# A fitted model's guesses for known or invented materials (not calculations)

When a single Al ↔ Mg site swap in Mg2Ir5AlHg2 (P4/mbm) (charge: 0) is calculated with ML-r²SCAN, the antisite pair formation energy (nearby sites) is 0.7 eV.

We ran ML-r²SCAN on a single Ir ↔ Pd site swap in IrPd (Cmcm) (charge: 0) and found that its antisite pair formation energy (nearby sites) is 0.1 eV.